Estimated by a model fitted to DFT

Q: What does ML-predicted r2SCAN+rVV10 give for cubic LaSn3 (111) deposited on tetragonal MoO2 (001)?
A: The ideal work of separation is 1.4 J/m2.

Task: estimate the ML-predicted r2SCAN+rVV10 result for tetragonal NbTe4 (100) deposited on rhombohedral RbIO3 (11-20) (remark: this method failed a lab check: work of separation).
Answer: ideal work of separation 0.3 J/m2

Q: What does ML-predicted r2SCAN+rVV10 give for tetragonal BiOF (001) deposited on tetragonal ZnP2 (001)?
A: The ideal work of separation is 0.4 J/m2.

Task: estimate the ML-predicted r2SCAN+rVV10 result for I4/mmm TiAl3(112) on Cmcm NaAlF4(010) (remark: this method failed a lab check: work of separation).
Answer: ideal work of separation 0.3 J/m2

Q: What does ML-predicted r2SCAN+rVV10 give for Pm-3m YbIn(110) on Fddd SrN6(001) (remark: this method failed a lab check: work of separation)?
A: The ideal work of separation is 1.1 J/m2.

Task: estimate the ML-predicted r2SCAN+rVV10 result for cubic ScPt (110) deposited on TiSi2 (010) (Cmcm).
Answer: ideal work of separation 2.9 J/m2

Q: What does ML-predicted r2SCAN+rVV10 give for tetragonal BaMoO4 (001) deposited on tetragonal LaOF (100)?
A: The ideal work of separation is 0.6 J/m2.

Q: What does ML-predicted r2SCAN+rVV10 give for hexagonal Zr5Ge3 (10-10) deposited on cubic RbAu (110) (remark: this method failed a lab check: work of separation)?
A: The ideal work of separation is 1.6 J/m2.

Task: estimate the ML-predicted r2SCAN+rVV10 result for hexagonal Ta4AlC3 (0001) deposited on zinc-blende BeTe (110) (remark: this method failed a lab check: work of separation).
Answer: ideal work of separation 2 J/m2

Q: What does ML-predicted r2SCAN+rVV10 give for cubic CdF2 (110) deposited on cubic RuS2 (100)?
A: The ideal work of separation is 0.9 J/m2.

Task: estimate the ML-predicted r2SCAN+rVV10 result for hexagonal NbSe2 (0001) deposited on P-AuBr (001) (remark: this method failed a lab check: work of separation).
Answer: ideal work of separation 0.3 J/m2

Q: What does ML-predicted r2SCAN+rVV10 give for orthorhombic SrSn (001) deposited on fcc Cu (111)?
A: The ideal work of separation is 1.7 J/m2.

Task: estimate the ML-predicted r2SCAN+rVV10 result for Fm-3m PaN(111) on P63/mmc MoTe2(0001) (remark: this method failed a lab check: work of separation).
Answer: ideal work of separation 1.9 J/m2

Q: What does ML-predicted r2SCAN+rVV10 give for cubic ScPd3 (100) deposited on chalcopyrite CaGeN2 (001) (remark: this method failed a lab check: work of separation)?
A: The ideal work of separation is 2.9 J/m2.

Q: What does ML-predicted r2SCAN+rVV10 give for fcc Ac (111) deposited on rhombohedral RbHoO2 (10-11) (remark: this method failed a lab check: work of separation)?
A: The ideal work of separation is 0.9 J/m2.

Q: What does ML-predicted r2SCAN+rVV10 give for cubic Ir (111) deposited on MAX-phase Ti2AlN (0001)?
A: The ideal work of separation is 6.5 J/m2.